Machine-learning estimates, not calculations

compound, space group, system, theory, remark, transition level above valence band (-1/-2) [eV]
monoclinic hafnium oxide, P2₁/c, (Mn_Hf + Lu_Hf) complex, estimated HSE06 hybrid DFT, shallow levels aren't counted, 2.1